Ru(O) alloy at 500 K
functional: ML-DFT-r2SCAN
ΔG_seg (bulk → GB): -1.48 eV

Se6Hg3In2 in P-3
functional: ML-DFT-r2SCAN
predicted VBM–CBM gap: 0.61 eV